Machine-learning estimates, not calculations

## film of tetragonal ZrAl3 (001) on orthorhombic PdP2O6 (010)
surrogate r2SCAN+rVV10 results
remark: this method failed a lab check: work of separation
separation work: 1.45 J/m²

## film of tetragonal Ba2HfS4 (110) on orthorhombic SrH2 (011)
surrogate r2SCAN+rVV10 results
separation work: 0.97 J/m²

## film of monoclinic Nb2Se (001) on cubic HfO2 (111)
surrogate r2SCAN+rVV10 results
remark: this method failed a lab check: work of separation
separation work: 0.87 J/m²

## film of hexagonal MoP (0001) on cubic BaSe (100)
surrogate r2SCAN+rVV10 results
remark: this method failed a lab check: work of separation
separation work: 1.5 J/m²

## film of face-centered cubic Pb (110) on tetragonal Cu2ZnGeSe4 (101)
surrogate r2SCAN+rVV10 results
remark: this method failed a lab check: work of separation
separation work: 1.02 J/m²

## film of cubic YB6 (110) on hexagonal LaCu2 (10-11)
surrogate r2SCAN+rVV10 results
separation work: 3.14 J/m²

## I4/mmm OsAl2(001) on I4/mcm TlInTe2(211)
surrogate r2SCAN+rVV10 results
separation work: 1.07 J/m²

## Pnma La2TiO5(001) on F-43m ZnTe(110)
surrogate r2SCAN+rVV10 results
separation work: 0.58 J/m²

## film of trigonal HfTe2 (0001) on tetragonal SrO2 (001)
surrogate r2SCAN+rVV10 results
remark: this method failed a lab check: work of separation
separation work: 0.33 J/m²

## film of orthorhombic HfSi (001) on cubic ScPt3 (100)
surrogate r2SCAN+rVV10 results
separation work: 3.98 J/m²

## film of trigonal Sc2C (01-11) on Cu3Au-type HfIr3 (100)
surrogate r2SCAN+rVV10 results
separation work: 4.4 J/m²

## film of 413 MAX phase AlTi4N3 (0001) on cubic YB12 (111)
surrogate r2SCAN+rVV10 results
separation work: 8.31 J/m²